ML estimates for materials that may not exist (not simulated directly)

compound & space group & case & method & remark & result \\
\hline
TiP2O7 & Fdd2 & - & ML-PBE0 & - & estimated bandgap energy 5.61 eV \\
C6H9N3O5S & Cc, #9 & - & ML-r2SCAN & without LO-TO splitting & maximum zone-center phonon frequency (no LO-TO splitting) 3451 cm-1 \\
HfTeS (10-11) & P3m1, #156 & - & ML-r2SCAN & - & electron work function 5.06 eV \\
Ca0.5Pb0.5SnO3/SrSnO3 on GdScO3(001) & - & - & an ML model of a dielectric-dependent hybrid + SOC & this method failed a lab check & conduction-band edge of SrSnO3 above that of Ca0.5Pb0.5SnO3 -0.37 eV \\
K2PdSi5S12 & P4/nbm & - & ML-r2SCAN & - & shear modulus μ 7.6 GPa \\
Pm-3m SrTiO3(110) on R-3c TeO3(11-20) & - & - & ML-r2SCAN+rVV10 with HSE06 band edges & - & valence-band edge of SrTiO3 above that of TeO3 1.35 eV \\
double perovskite Ca2MgWO6 & - & Al_Mg & ML-r2SCAN with HSE06 band edges & further charges may be stable & transition level ε(+/0) measured from the VBM 4.10 eV \\
interface between Sb(0001) and Zr-terminated orthorhombic perovskite-type SrZrO3(101) & - & - & ML-r2SCAN+rVV10 with HSE06 band edges & - & Schottky barrier to the conduction band 2.84 eV \\